Crystal & Symmetry & Method & Result \\
\hline
monoclinic Sc4Ti5CuAg10Rh & P2/m & ML-DFT (PBEsol) & ρ(300 K) 75 μΩ·cm \\
monoclinic SrTePWO9 & C2/m & ML-r²SCAN and HSE06 & static dielectric constant ε_0 17.6 \\